Si0.65Al0.28B0.07Ox glass / ML-r²SCAN (remark: a learned potential made the glass) / static k value: 4.5
CuPd(110)/Al2O3(11−20) (corundum type) stack / ML-r2SCAN+rVV10 with HSE06 band edges / Schottky barrier Φ_n: 3.6 eV
monoclinic Lu2Zn2O5 [Pc] / ML-r²SCAN / effective mass (holes): 2.1 mₑ
monoclinic LaPr3Ga4O12 [Pm] / ML-r²SCAN / formation energy per atom: -2.9 eV atom⁻¹
ZrNi on CdS(0001) / ML-r2SCAN with HSE06 band edges (remark: this method failed a lab check) / Schottky barrier Φ_n: -0.3 eV
Si0.71875Ge0.28125/Ge0.96875Sn0.03125 on Si0.25Ge0.75(001) / ML-HSE06 + spin-orbit coupling (remark: this method failed a lab check) / valence band offset E_v(Si0.71875Ge0.28125) − E_v(Ge0.96875Sn0.03125): -0.6 eV
Al0.75Ga0.25As0.375Sb0.625/In0.75Al0.25As interface, coherently strained to (110)-oriented In0.125Al0.875As / ML-HSE06 + spin-orbit coupling (remark: this method failed a lab check) / valence band offset E_v(Al0.75Ga0.25As0.375Sb0.625) − E_v(In0.75Al0.25As): 0.3 eV
NiAl(110)/Zr-terminated orthorhombic perovskite-structured CaZrO3(010) stack / ML-r2SCAN+rVV10 with HSE06 band edges / Schottky barrier Φ_n: 2.1 eV
MgZn2Pt3 [P-6m2] / ML-r²SCAN / bulk elastic modulus: 164 GPa
Ti2IrAu2 [Cmmm] / ML-r²SCAN / ω_p: 4.1 eV
crystalline Nb3Cr/Al2O3 stack / ML-r²SCAN (remark: a learned potential made the glass; this method failed a lab check) / effective work function: 3.9 eV
NbMg3 [Cmcm] / ML-r2SCAN, quasi-harmonic to first order / average linear CTE at 300 K (r2SCAN): 14 ×10⁻⁶ K⁻¹
monoclinic TeSe5 [C2], substitutional chlorine impurity at the selenium site (Cl_Se) / ML-r2SCAN+rVV10 with HSE06 band edges (remark: further charges may be stable) / (+1/0) charge transition level above the VBM: 0.6 eV
tetragonal Y4LaGa5 [P4/mmm] / ML-r²SCAN / formation energy per atom: -0.6 eV atom⁻¹
amorphous Mo80Sr17Mg3 oxide / ML-r2SCAN+rVV10 (remark: a learned potential made the glass) / formation energy per atom (E_form): -2.5 eV atom⁻¹
orthorhombic Tb4Th6Al15Ni35 [Pbca] / ML-r²SCAN / ρ(300 K): 72 μΩ cm
Sn4BMo2Ir4Au [Pmm2] / ML-r²SCAN / bulk elastic modulus: 182 GPa
orthorhombic Ba2ZnAlF9 [Pnma] / ML-r²SCAN / formation energy per atom: -3.8 eV atom⁻¹
monoclinic GeWO5 [C2/m] / ML-r2SCAN+rVV10 / predicted band gap: 2.4 eV
rhombohedral Na6VO7 [R-3] / ML-r2SCAN+U / modulus of elasticity in shear: 26 GPa
rhombohedral NdIn3Te6 [R-3m] / ML-HSE06+D3 (remark: 4f levels left out) / predicted band gap: 0.4 eV
NiW4S8 [P63mc], S vacancy / ML-DD-RSH-CAM (remark: further charges may be stable) / (+1/0) charge transition level above the VBM: 0.3 eV
monoclinic KGdTiS2O8 [P21/c] / ML-r²SCAN / mean κ_lat at 300 K with no phonon–isotope scattering (r2SCAN phonon BTE): 1.2 W/(m·K)
Te0.69Nb0.24Zr0.07Ox glass / ML-r²SCAN (remark: a learned potential made the glass) / static k value: 24